Rough figures, taken from calculations and perturbed at random.

Checked the approximate HSE06 barrier to migration in the [0 0 1] direction for Sn(i) migration in germania (GeO2) (P3121, no. 152, α-quartz, net charge +4) (remark: r2SCAN's barrier changed by -0.35 eV from the smaller supercell to the larger, so it may not be converged in the cell's size) and got 0.98 eV.
Entry for Cr(i) migration in disilicon dinitride oxide (Si2N2O) (Cmc21, no. 36, orthorhombic, singly positive, unpaired electrons: 5): approximate r²SCAN barrier to migration in the [0 0 1] direction = 0.14 eV.
Based on approximate r²SCAN, the barrier to migration in the [1 -1 0] direction for F(i) migration in titanium dioxide (TiO2) (P42/mnm, no. 136, rutile, singly positive) (remark: At the highest saddle the closed shell isn't the lowest electronic state) is estimated at about 2.6 eV.
Using approximate HSE06, we find that the migration energy for two-dimensional diffusion in the (0 0 1) plane for silicon-vacancy-assisted migration of silicon-site tellurium in silicon carbide (SiC) (P63mc, no. 186, 4H, doubly negative) is about 4.2 eV.
For As(i) migration in hafnium silicate (HfSiO4) (I41/amd, no. 141, zircon-type, triply positive), the barrier to long-range migration in three dimensions expected from approximate r²SCAN is 1.6 eV.
Here the migration energy for two-dimensional diffusion in the (0 0 1) plane for lanthanum-vacancy-assisted migration of lanthanum-site hafnium in lanthana (La2O3) (P-3m1, no. 164, hexagonal, doubly negative) is given by approximate HSE06 as about 1.62 eV.
Approximate HSE06 | Ga migration by the interstitial mechanism in LaAlO3 (R-3c, rhombohedral, charge +1) | barrier to long-range migration in three dimensions | 0.58 eV
At the approximate r²SCAN level, the barrier to long-range migration in three dimensions for Zr migration by the interstitial mechanism in GaAs (F-43m, zinc-blende, charge +2, unpaired electrons: 2) (remark: The search reached its limit of time before it had tried every likely hop, so a lower path is likelier than usual; If the spin changes on the way, to 0 unpaired electrons, the barrier in r2SCAN could be as low as 1.20 eV; If the spin changes on the way, to 0 unpaired electrons, the barrier in HSE06 could be as low as 1.32 eV) is about 1.64 eV.
For the barrier to long-range migration in three dimensions for B(i) migration in beryllium oxide (BeO) (P63mc, no. 186, wurtzite, triply positive) (remark: r2SCAN's barrier changed by +0.32 eV from the smaller supercell to the larger, so it may not be converged in the cell's size), the approximate HSE06 value is 1.63 eV.
